Calculated results with some random noise added

At the approximate DFT-HSE06 level, the complex formed by substitutional carbon on the oxygen site and fluorine in an interstitial position in monoclinic HfO₂ (remark: the host may rearrange around C_O–F_i(-1); C_O–F_i can rearrange into a lower defect) shows a trap level Et − Ev (-/0) of 3.54 eV. According to approximate DFT-HSE06, Be on Ga's site next to Fe on Ga's site in wurtzite GaN (P63mc) has an E_bind for Be_{Ga}× + Fe_{Ga}× → (Be_{Ga}-Fe_{Ga})× (isolated defects minus complex) of -0.17 eV.